Values estimated by a neural network for materials that may not exist (not simulated directly):

orthorhombic Zn2Ag10Sr (#69)
functional: ML-r2SCAN meta-GGA
absorptance averaged over the solar spectrum in the opaque limit: 17 %

K5Ce3Si3BH7 (P4/nmm)
functional: ML-r2SCAN meta-GGA
absorptance averaged over the solar spectrum in the opaque limit: 70 %

orthorhombic Ti3Te8Pd4Ru2Pt (#25)
functional: ML-r2SCAN meta-GGA
absorptance averaged over the solar spectrum in the opaque limit: 50 %

monoclinic Mn2SiNiSn5Te9 (#12)
functional: ML-r2SCAN+rVV10
absorptance averaged over the solar spectrum in the opaque limit: 44 %

CoGaGe (Pnma)
functional: ML-r2SCAN meta-GGA
absorptance averaged over the solar spectrum in the opaque limit: 48 %

monoclinic LaGa3Co6Si2Sn6Ru2 (#5)
functional: ML-r2SCAN meta-GGA
absorptance averaged over the solar spectrum in the opaque limit: 49 %

tetragonal InMg2Sb2 (#141)
functional: ML-r2SCAN+rVV10
absorptance averaged over the solar spectrum in the opaque limit: 52 %

MgAg6Sn6 (Immm)
functional: ML-r2SCAN meta-GGA
absorptance averaged over the solar spectrum in the opaque limit: 24 %

orthorhombic Au10Pd12Ag5Zr12O3 (#62)
functional: ML-r2SCAN meta-GGA
absorptance averaged over the solar spectrum in the opaque limit: 45 %

tetragonal Al2Cu2PtPdTi2 (#115)
functional: ML-r2SCAN meta-GGA
absorptance averaged over the solar spectrum in the opaque limit: 48 %

tetragonal Ir4ZnPd3Y2 (#115)
functional: ML-r2SCAN meta-GGA
absorptance averaged over the solar spectrum in the opaque limit: 36 %

hexagonal NiMoP2 (#194)
functional: ML-r2SCAN meta-GGA
absorptance averaged over the solar spectrum in the opaque limit: 50 %

hexagonal Pd8BiSnGa2C4 (#187)
functional: ML-r2SCAN meta-GGA
absorptance averaged over the solar spectrum in the opaque limit: 40 %

tetragonal Rh6MnNb (#123)
functional: ML-r2SCAN meta-GGA
absorptance averaged over the solar spectrum in the opaque limit: 31 %

Zr2In9 (P-3m1)
functional: ML-r2SCAN meta-GGA
absorptance averaged over the solar spectrum in the opaque limit: 33 %

orthorhombic CuIr6In5 (#71)
functional: ML-r2SCAN meta-GGA
absorptance averaged over the solar spectrum in the opaque limit: 44 %

TiCu2Au (Fm-3m)
functional: ML-r2SCAN meta-GGA
absorptance averaged over the solar spectrum in the opaque limit: 47 %

orthorhombic CoMoCr (#70)
functional: ML-r2SCAN meta-GGA
absorptance averaged over the solar spectrum in the opaque limit: 35 %

monoclinic AuMo4Ga18Ti3Li6 (#14)
functional: ML-r2SCAN meta-GGA
absorptance averaged over the solar spectrum in the opaque limit: 46 %

monoclinic Cu7V10Mg (#12)
functional: ML-r2SCAN meta-GGA
absorptance averaged over the solar spectrum in the opaque limit: 39 %

YMg3As (I4mm)
functional: ML-r2SCAN meta-GGA
absorptance averaged over the solar spectrum in the opaque limit: 42 %

tetragonal Nb2La3AsPN4 (#139)
functional: ML-r2SCAN meta-GGA
absorptance averaged over the solar spectrum in the opaque limit: 62 %

Co8AgF2 (P-3m1)
functional: ML-r2SCAN meta-GGA
absorptance averaged over the solar spectrum in the opaque limit: 37 %

tetragonal Au3Cu (#139)
functional: ML-r2SCAN meta-GGA
absorptance averaged over the solar spectrum in the opaque limit: 23 %

orthorhombic Ta7Pd5Y (#44)
functional: ML-r2SCAN meta-GGA
absorptance averaged over the solar spectrum in the opaque limit: 38 %

tetragonal NiZr4Si (#97)
functional: ML-r2SCAN meta-GGA
absorptance averaged over the solar spectrum in the opaque limit: 37 %

tetragonal CoYSbAs (#129)
functional: ML-r2SCAN meta-GGA
absorptance averaged over the solar spectrum in the opaque limit: 43 %

orthorhombic InRh2CuTa (#38)
functional: ML-r2SCAN meta-GGA
absorptance averaged over the solar spectrum in the opaque limit: 47 %

cubic ZnRu (#221)
functional: ML-r2SCAN meta-GGA
absorptance averaged over the solar spectrum in the opaque limit: 32 %

orthorhombic Te4Sn3 (#69)
functional: ML-r2SCAN meta-GGA
absorptance averaged over the solar spectrum in the opaque limit: 46 %

tetragonal ZnIr4Y2Si3 (#115)
functional: ML-r2SCAN meta-GGA
absorptance averaged over the solar spectrum in the opaque limit: 44 %

Y5Co2Ga2 (Pbam)
functional: ML-r2SCAN meta-GGA
absorptance averaged over the solar spectrum in the opaque limit: 44 %